Surrogate-model predictions

1. wurtzite GaN (P63mc), Cd-on-Ga substitution immediately neighbouring Si at a site normally held by N: ML-estimated HSE06 (remark: shallow levels aren't counted) ε(+4/+2) − E_V 1.08 eV